Surrogate-model predictions

rhombohedral MoS2(0001) covered by cubic ZrRh3(110) / estimated r2SCAN+rVV10 (remark: this method failed a lab check: work of separation) / work of separation per unit area 1.87 J/m2
Fm-3m BaF2(110) on Fm-3m Rb2PbCl6(110) / estimated r2SCAN+rVV10 / work of separation per unit area 0.17 J/m2